Surrogate-model predictions

Formula  Functional  Remark  Ideal work of separation [J/m^2]
V2B3(010) [Cmcm]/RhSi(100) [P2_13] stack  ML-r2SCAN+rVV10  -  4.01
Fm-3m Na2S(111) on P21 Te2O5(001)  ML-r2SCAN+rVV10  -  0.51
Fm-3m KCl(110) on R-3m B(10-11)  ML-r2SCAN+rVV10  -  1.03
YSi(010) [Cmcm]/BaAgP(11-20) [P6_3/mmc] stack  ML-r2SCAN+rVV10  this method failed a lab check: work of separation  1.37
PdSb2(110) [Pa-3]/ZrO2(110) [Fm-3m] stack  ML-r2SCAN+rVV10  this method failed a lab check: work of separation  0.97
TbZn(100) [Pm-3m]/In(101) [I4/mmm] stack  ML-r2SCAN+rVV10  -  2.1
Pt5Se4(001) [P2_1/c]/RuAl(110) [Pm-3m] stack  ML-r2SCAN+rVV10  -  2.26
Li3TaO4(001) [C2/c]/ZnAl2Te4(100) [I-4] stack  ML-r2SCAN+rVV10  -  0.25